A fitted model's guesses for possibly hypothetical materials (not simulated directly)

According to ML-PBEsol, SrAgInP2 in P2/m has a shear modulus of 31.9 GPa.
At the ML-r2SCAN level, PtSi/GaN(0001) shows an interface energy of 1.01 J/m².
At the ML-r2SCAN level, Zn and Ga on each other's sites in Sc4ZnGa3 in Amm2 (charge: 0) shows an energy to exchange two nearby atoms of 0.03 eV.
According to ML-HSE06, the La2Mo3O12(001) surface in P-421m (from the bulk band edges) has an ionization energy of 9.74 eV.